{"compound": "Ba4Y8Cd10Si17", "space_group": "P4mm", "method": "ML-DFT-PBEsol", "shear modulus [GPa]": 40.1}
{"compound": "amorphous In–Sr–Al–O (21.1 at.% In, 11 at.% Sr, 10.1 at.% Al and 57.8 at.% O)", "method": "ML-r2SCAN+rVV10", "remark": "a learned potential made the glass", "formation energy relative to the pure elements [eV per atom]": -2.46}
{"compound": "Ba2ScAlO5", "space_group": "Imma", "system": "silicon substituting for aluminum, under the most favorable growth conditions for the defect", "method": "ML-r2SCAN with HSE06 band edges", "remark": "further charges may be stable", "midgap formation energy [eV]": -0.76}
{"compound": "β-NaFeO2-structured LiGaO2 (010) covered by Rh (111)", "method": "ML-r2SCAN+rVV10 with HSE06 band edges", "Schottky barrier to the conduction band [eV]": 1.89}
{"compound": "amorphous B–O–N (48.7 at.% B, 7.7 at.% O and 43.6 at.% N)", "method": "ML-r2SCAN+rVV10", "remark": "a learned potential made the glass", "density ρ [g/cm3]": 2.43}
{"compound": "amorphous Ti62Al28Sr10 oxide", "method": "ML-DFT-r2SCAN", "remark": "a learned potential made the glass", "energy of formation (E_form) [eV per atom]": -3.01}
{"compound": "HfSn2S4", "space_group": "Pnma", "system": "antisite sulfur on the tin sublattice", "method": "ML-r2SCAN with HSE06 band edges", "remark": "further charges may be stable", "(+1/0) thermodynamic transition level above the valence band edge [eV]": 0.12}
{"compound": "Hf4NiIr3", "space_group": "I4/mmm", "system": "Ni and Ir on each other's sites, charge: 0", "method": "ML-DFT-r2SCAN", "energy cost of swapping two nearby atoms [eV]": -0.17}
{"compound": "In0.3125Ga0.6875As0.875P0.125/AlxGa1−xAs (x = 0.25) interface, coherently strained to (001)-oriented GaAs", "method": "ML-HSE06 + SOC", "remark": "this method failed a lab check", "electron barrier from In0.3125Ga0.6875As0.875P0.125 into Al0.25Ga0.75As [eV]": 0.41}
{"compound": "Rb2PaI5Br", "space_group": "I4mm", "method": "ML-r2SCAN+rVV10", "electron band mass [mₑ]": 11.5}
{"compound": "Pm-3m ScAl3(111) on P63mc ZnO(10-10)", "method": "ML-r2SCAN+rVV10", "remark": "this method failed a lab check", "work of separation W_sep [J/m²]": 1.91}
{"compound": "AlSb/AlxGa1−xAs (x = 0.5) interface, coherently strained to (001)-oriented GaAs", "method": "ML-HSE06 + SOC", "remark": "this method failed a lab check", "electron barrier from AlSb into Al0.5Ga0.5As [eV]": 0.42}